Approximate values from a learned model for materials that may not exist (not first-principles results)

- CrTa4S8 in P63/mmc, (10-10)-oriented surface: ML-RPBE ΔE_N (RPBE) -0.89 eV